Estimates for ideal, clean interfaces

## TaSi2(10-10) [P6422]/NiSi2(110) [Fm-3m]
ML-predicted r²SCAN+rVV10 results
work of separation: 2.71 J/m²

## CaTiO3(100) [Pnma]/Si(110) [Fd-3m]
ML-predicted r²SCAN+rVV10 results
work of separation: 1.96 J/m²